Surrogate-model predictions

garnet Al5Y3O12, diffusion of interstitial C, q = -2
functional: ML-predicted HSE
migration barrier: 1.41 eV

LaAlO3 (space group R-3c), Mo migration by the interstitial mechanism, rhombohedral, charge +3
functional: estimated r²SCAN
migration barrier: 2.06 eV

diamond cubic Si (space group Fd-3m), interstitial Cu next to interstitial K
functional: ML-estimated HSE
remark: shallow levels aren't counted
(+1/+2) level relative to the valence band maximum: 0.64 eV

SiC (space group P63mc), Cl migration by the interstitial mechanism, 4H, charge +3
functional: ML-estimated r²SCAN
migration barrier: 2.21 eV

wurtzite GaN (space group P63mc), interstitial Ga next to interstitial Mn
functional: estimated HSE
Eb (positive means attraction) for Ga_i⁺² + Mn_i⁺¹ ⇌ (Ga_i–Mn_i)⁺³: 0.41 eV

baddeleyite (ZrO2), Y atom occupying a Zr lattice site complexed with interstitial C
functional: ML-predicted HSE
remark: shallow levels aren't counted
(0/+3) level relative to the valence band maximum: 3 eV

cuprite (Cu2O), N atom occupying an O lattice site complexed with a Ti atom occupying a Cu lattice site
functional: ML-estimated HSE
Eb (positive means attraction) for N_O⁻¹ + Ti_Cu⁺¹ ⇌ (N_O–Ti_Cu)⁰: 1.01 eV

β-Ga2O3, Al atom occupying a Ga lattice site complexed with a Te atom occupying an O lattice site
functional: ML-predicted HSE
Eb (positive means attraction) for Al_Ga⁰ + Te_O⁰ ⇌ (Al_Ga–Te_O)⁰: -0.03 eV

A-type La2O3, Al atom occupying a La lattice site complexed with a Fe atom occupying a La lattice site
functional: ML-HSE
Eb (positive means attraction) for Fermi energy at mid-gap: 0.16 eV

wurtzite BeO, diffusion of interstitial Ge, q = +4
functional: ML-predicted r²SCAN
migration barrier: 2.64 eV

HfO2 (space group #29), Ca atom occupying a Hf lattice site complexed with an Y atom occupying a Hf lattice site
functional: ML-predicted HSE
Eb (positive means attraction) for Ca_Hf⁰ + Y_Hf⁰ ⇌ (Ca_Hf–Y_Hf)⁰: 0.61 eV

wurtzite ZnO, Ag atom occupying a Zn lattice site complexed with interstitial F
functional: estimated HSE
Eb (positive means attraction) for Ag_Zn⁰ + F_i⁰ ⇌ (Ag_Zn–F_i)⁰: 0.75 eV

h-BN (space group P63/mmc), Ca on B's site next to Fe on B's site
functional: ML-HSE
Eb (positive means attraction) for Ca_B⁺¹ + Fe_B⁺¹ ⇌ (Ca_B–Fe_B)⁺²: 0.68 eV

anatase TiO2, vacancy on the Ti sublattice complexed with a vacancy on the Ti sublattice
functional: estimated HSE
Eb (positive means attraction) for V_Ti⁰ + V_Ti⁰ ⇌ (V_Ti–V_Ti)⁰: 0.9 eV

molybdenite (MoS2) (space group #194), Si atom occupying a Mo lattice site complexed with a vacancy on the S sublattice
functional: surrogate HSE
remark: shallow levels aren't counted
(−2/−1) level's depth below the conduction band minimum: 0.44 eV

ceria (CeO2), C atom occupying an O lattice site complexed with an Y atom occupying a Ce lattice site
functional: ML-HSE
remark: shallow levels aren't counted
(+3/+5) level relative to the valence band maximum: 2.05 eV

ordered Hf0.5Zr0.5O2 (space group #7), Sc atom occupying a Hf lattice site complexed with a vacancy on the Hf sublattice, modeled as an ordered alloy
functional: estimated HSE
Eb (positive means attraction) for Fermi energy at the conduction band edge: -0.49 eV

HfSiO4 (space group #141), Be atom occupying a Si lattice site complexed with a vacancy on the Hf sublattice
functional: surrogate HSE
Eb (positive means attraction) for Fermi energy at mid-gap: -2.21 eV

β-Si3N4, Sr atom occupying a Si lattice site complexed with interstitial C
functional: ML-predicted HSE
remark: shallow levels aren't counted
(−4/−2) level relative to the valence band maximum: 4.9 eV

Al2O3 (space group C2/m), As migration by the vacancy mechanism, θ-phase, on O's site, paired with a vacancy of O, charge -1
functional: surrogate HSE
migration barrier: 4.26 eV

ZrSiO4 (space group #141), Cl atom occupying an O lattice site complexed with interstitial Cu
functional: ML-HSE
Eb (positive means attraction) for neutral pair from neutral constituents: 1.88 eV

sinoite (Si2N2O), Mg atom occupying a Si lattice site complexed with interstitial Fe
functional: estimated HSE
Eb (positive means attraction) for Mg_Si⁻¹ + Fe_i⁺¹ ⇌ (Mg_Si–Fe_i)⁰: 2.36 eV

zincblende GaP, C atom occupying a P lattice site complexed with interstitial H
functional: ML-estimated HSE
Eb (positive means attraction) for Fermi energy at the valence band edge: 1.5 eV

α-quartz GeO2 (space group P3121), Li on Ge's site next to Sr on Ge's site
functional: ML-estimated HSE
Eb (positive means attraction) for Li_Ge⁰ + Sr_Ge⁰ ⇌ (Li_Ge–Sr_Ge)⁰: 3.73 eV

wurtzite AlN, diffusion of interstitial Hf, q = +2
functional: estimated r²SCAN
migration barrier: 2.11 eV

α-quartz SiO2 (space group #154), P atom occupying an O lattice site complexed with a Se atom occupying an O lattice site
functional: surrogate HSE
remark: shallow levels aren't counted
(+1/+2) level relative to the valence band maximum: 1.46 eV

zincblende BAs, vacancy-assisted diffusion of substitutional Be on B sites, q = +2
functional: ML-predicted r²SCAN
migration barrier: 3.07 eV

ZnSe (space group F-43m), Si migration by the vacancy mechanism, zinc-blende, on Zn's site, paired with a vacancy of Zn, charge -2
functional: ML-r²SCAN
migration barrier: 1.6 eV

2H-WS2, Be atom occupying a W lattice site complexed with a Ge atom occupying a W lattice site
functional: ML-predicted HSE
remark: shallow levels aren't counted
(−1/0) level relative to the valence band maximum: 0.26 eV

GaAs (space group F-43m), Al migration by the interstitial mechanism, zinc-blende, charge -1
functional: ML-r²SCAN
migration barrier: 1.14 eV

cubic Y2O3 (space group #206), C atom occupying an O lattice site complexed with a Hf atom occupying an Y lattice site
functional: surrogate HSE
Eb (positive means attraction) for C_O⁰ + Hf_Y⁺¹ ⇌ (C_O–Hf_Y)⁺¹: 0.65 eV

romarchite (SnO), interstitial C complexed with interstitial Co
functional: surrogate HSE
remark: shallow levels aren't counted
(+1/+2) level relative to the valence band maximum: 0.21 eV